{"compound": "C12H20Ge2O2", "space_group": "P21/c, monoclinic", "method": "ML-r2SCAN and r2SCAN+rVV10", "static dielectric constant": 3.8}
{"compound": "largely disordered PtTa gate electrode on amorphous ZrO2, with 4.5 interfacial O atoms per nm²", "method": "ML-r2SCAN meta-GGA", "remark": "a learned potential made the glass; this method failed a lab check", "eWF [eV]": 4.3}
{"compound": "bismuth molybdenum oxide BiMoO4", "space_group": "Pnna, orthorhombic", "method": "ML-r2SCAN+rVV10", "ΔHf [eV per atom]": -1.8}
{"compound": "amorphous Si–As–Te–O (5 at.% Si, 49 at.% As, 20 at.% Te and 26 at.% O)", "method": "ML-r2SCAN+D3", "remark": "a learned potential made the glass", "formation energy per atom (ΔEf) [eV per atom]": -0.4}
{"compound": "Zn7Be2As2Se6O6", "space_group": "Fdd2, orthorhombic", "system": "aluminum-on-beryllium substitution (Al_Be), at the allowed chemical potentials that minimize its formation energy", "method": "ML-r2SCAN with HSE06 band edges", "remark": "further charges may be stable", "E_form (EF at midgap) [eV]": 1.3}
{"compound": "ScCu2Ga/Si(001) stack, with Ge segregated at the interface", "method": "ML-r2SCAN meta-GGA", "interface energy per unit area [J m⁻²]": 0.4}
{"compound": "barium rubidium silicide BaRbSi3", "space_group": "I4mm, tetragonal", "method": "ML-r2SCAN meta-GGA", "remark": "without LO-TO splitting", "highest-frequency Γ mode without LO–TO splitting [cm^-1]": 446}
{"compound": "Cd4Te3Se", "space_group": "Pmm2", "system": "Li on Cd's site", "method": "an ML model of the study of a defect (r2SCAN+rVV10, against HSE06's band edges)", "remark": "further charges may be stable", "defect formation energy for a midgap Fermi level, minimized over the allowed atomic chemical potentials [eV]": 0.3}
{"compound": "potassium barium gold oxide KBa2AuO4", "space_group": "C2/m, monoclinic", "system": "temperature: 300", "method": "ML-r2SCAN meta-GGA", "lattice contribution to the thermal conductivity at 300 K (directional average, single isotope per element, r2SCAN + BTE) [W/mK]": 4}
{"compound": "amorphous Si0.8Ge0.2O2–Si interface", "method": "ML-r2SCAN with hybrid band edges", "remark": "a learned potential made the glass; this method failed a lab check", "CBM of Si0.8Ge0.2O2 relative to Si [eV]": 2.5}
{"compound": "amorphous SiO2/HfO2 stack with an oxide layer whose cations are 50% thorium and 50% niobium", "method": "ML-r2SCAN meta-GGA", "remark": "a learned potential made the glass; this method failed a lab check; the HfO2 is largely crystalline", "threshold voltage shift [V]": -0.22}
{"compound": "silver vanadium oxide Ag3VO4", "space_group": "R-3m, rhombohedral", "method": "ML-r2SCAN and r2SCAN+rVV10", "high-frequency dielectric constant": 6.0}
{"compound": "ordered Mg0.8Cd0.2S", "space_group": "P3m1, trigonal", "method": "ML-r2SCAN meta-GGA", "static dielectric constant": 7}
{"compound": "yttrium germanide YGe12", "space_group": "Fm-3m, cubic", "system": "neutral yttrium monovacancy (V_Y), at the Y-rich extreme", "method": "ML-r2SCAN meta-GGA", "defect formation enthalpy ΔHf [eV]": 3.4}
{"compound": "amorphous Ge–Te–Se (11 at.% Ge, 45 at.% Te and 44 at.% Se)", "method": "ML-r2SCAN+rVV10", "remark": "a learned potential made the glass", "density ρ [g/cm³]": 5.0}
{"compound": "film of Pt(111) on ZrSi2(001)", "method": "ML-r2SCAN+rVV10", "remark": "this method failed a lab check", "ideal work of separation [J m⁻²]": 4.6}